Estimates, from a fitted model

Columns: ML-estimated lattice constant a [nm]; ML-estimated Debye characteristic temperature [kelvins]; ML-estimated linear thermal expansivity [×10⁻⁶ K⁻¹]
SmNi3.25Pt0.75Ga (#191): 0.5095 340 11.8
V0.67Ta0.33 (#229): 0.6019 290 7.2
Sr2NaAlGe2 (#129): 0.4946 260 19.3
BaB2As2 (I4/mmm): 0.5388 300 11.9
CuPSTm (R-3m): 0.3871 320 11.9
Mo0.63Mn4.37SiB2 (#140): 0.5815 600 11.4
BaAs2S6 (P63/mcm): 0.842 210 15.4
Li2MoC3SeO3 (#141): 0.709 310 15.5
Sc2AlSi2Ni5 (#127): 0.881 460 11.9
CeN0.96C0.04 (#225): 0.5577 400 10.0
Gd2Ho3Fe3O12 (#230): 1.048 450 8.6
Sr0.75Ba0.25Cd2P2 (#164): 0.4349 290 13.7
CsGa(CN)4 (#88): 0.876 150 23.8
Hg2Al2S5 (#164): 0.4553 210 12.5
Mn2.128Al0.532Si2Rh5 (P4/mbm): 0.774 360 10.6
Sr4CdIr (F-43m): 1.213 170 19.9